Estimates for ideal, clean interfaces

| Compound | Method | Remark | W_sep [J/m2] |
|---|---|---|---|
| tetragonal WSi2 (001) grown on cubic LaMg2 (111) | ML-estimated r2SCAN+rVV10 | - | 3.16 |
| P6/mmm SrPd5(0001) on P63/mmc Ti2AlC(0001) | ML-estimated r2SCAN+rVV10 | - | 5.51 |
| rhombohedral PdCoO2 (01-15) grown on rhombohedral Ti5Al2C3 (0001) | ML-estimated r2SCAN+rVV10 | - | 5.09 |
| rhombohedral CdCN2 (01-12) grown on α-GaGeTe (0001) | ML-estimated r2SCAN+rVV10 | - | 0.36 |
| Y2Si2O7 (111) with a Re (0001) overlayer | ML-estimated r2SCAN+rVV10 | this method failed a lab check: a work of adhesion's change between two substrates | 1.01 |
| orthorhombic SrNbO3 (010) grown on rhombohedral Ni3S2 (10-11) | ML-estimated r2SCAN+rVV10 | - | 1.93 |
| P-62m TaN(10-11) on P63/mmc Mo2GaC(10-12) | ML-estimated r2SCAN+rVV10 | - | 3.1 |
| cubic VH2 (111) grown on tetragonal Pd4Se (110) | ML-estimated r2SCAN+rVV10 | - | 2.77 |